Estimates, from a fitted model

The reference value for the ML-estimated work function of Ta3Yb (Pm-3n) is 4.14 electron-volts.
Using Rb2ReI6 (Fm-3m)? Its ML-estimated work function is 4.25 eV.
The ML-estimated φ of Ba0.78Eu0.22Ge3Pt is close to 2.88 electron volts.
Caption: NiS1.79O0.21 unit cell. ML-estimated work function: 5.18 eV.
At room temperature, cobalt telluride (CoTe) has an ML-estimated work function of 4.46 electronvolts.